Predictions of a model fitted to DFT (not first-principles results)

GeSi2 in Pbam, (100) surface, from the bulk band edges by ML-r2SCAN+rVV10 => ionisation energy 5.03 eV
CaGd3V4Bi3O20 in I4/mmm, (001) surface, from the bulk band edges by ML-r2SCAN => ionisation energy 6.58 eV